Estimates for ideal, clean interfaces

We ran ML-r²SCAN+rVV10 on the LaScO3(100)/TiCoSb(110) interface and found that its work of separation is 2.26 J/m². We ran ML-r²SCAN+rVV10 on P63/mmc PtSb(10-10) on I41/a SrMoO4(101) (remark: this method failed a lab check: work of separation) and found that its work of separation is 0.32 J/m². When the hexagonal BN(0001)/Ba2PCl(10-14) interface is calculated with ML-r²SCAN+rVV10, the work of separation is 0.34 J/m². We ran ML-r²SCAN+rVV10 on Fm-3m Pb(100) on Fd-3m MgIn2S4(100) (remark: this method failed a lab check: work of separation) and found that its work of separation is 0.49 J/m². When F-43m ScPdSb(110) on C2/m BaBiO3(010) is calculated with ML-r²SCAN+rVV10, the work of separation is 2.59 J/m². We ran ML-r²SCAN+rVV10 on the HfSi2(010)/Ag(110) interface and found that its work of separation is 2.12 J/m². When CoAl(110) on Bi2O3(−101) (bismite structure) is calculated with ML-r²SCAN+rVV10 (remark: this method failed a lab check: a work of adhesion's change between two substrates), the work of separation is 1.46 J/m². We ran ML-r²SCAN+rVV10 on Cmce CoGe2(110) on Pm-3m CoAl(110) and found that its work of separation is 3.38 J/m².